Within ML-r2SCAN, tetragonal Co₃CrRh₁₂ (P4/mmm) is found to have a Drude plasma energy ħΩ_p of 5.36 eV.
orthorhombic CuMgY₂ (Cmcm) was studied in ML-r2SCAN, where its Drude plasma energy ħΩ_p equals 2.88 eV.